## Li3SeF(111) surface in #221, from the bulk band edges
ML-r²SCAN results
IP: 5.04 eV